At the ML-r²SCAN with HSE06 band edges level, the C(As) defect in pyrite-type PtAs2 (remark: further charges may be stable) shows an acceptor level (-/0) above Ev of 0.0 eV.